Estimated by a model fitted to DFT

* Si, nearest-neighbor Na_i–N_i pair: ML-DFT-HSE06 (remark: shallow levels aren't counted) (0/1+) CTL below the CBM 0.88 eV